# ML estimates (not first-principles results)

P63/mmc WSe2(0001) on Pmmm KAuO2(010) | ML-r²SCAN+rVV10 with HSE06 band edges | valence offset (film less substrate): -0.14 eV